Neural-network predictions for known or invented materials (not simulated directly).

Calculations on orthorhombic H24C25S2N2O6 (space group P212121) with ML-hybrid DFT (HSE06) yield an estimated bandgap of 3.76 eV.

With ML-HSEsol, we obtain for orthorhombic BeZn2Te3 (space group Pnnm) an estimated bandgap of 2.56 eV.

With ML-hybrid DFT (HSE06), we obtain for PbCd3O2(OH)4F2 (space group P2/m) an estimated bandgap of 2.08 eV.

Calculations on tetragonal Ni2AgP (space group I-42d) with ML-hybrid DFT (HSE06) yield an estimated bandgap of 0.00 eV.

Calculations on ZnGaSi4N7 (space group P-4m2) with an ML model of an optimally tuned hybrid with spin-orbit coupling yield an estimated bandgap of 5.32 eV.

With ML-hybrid DFT (HSE06), we obtain for Ag3NbTe4 (space group P-43m) an estimated bandgap of 1.65 eV.

With ML-hybrid DFT (HSE06), we obtain for monoclinic Li3AlMoO5 (space group C2/c) an estimated bandgap of 1.70 eV.

Calculations on trigonal LaYAg2Sn2 (space group P3m1) with ML-hybrid DFT (HSE06) yield an estimated bandgap of 0.00 eV.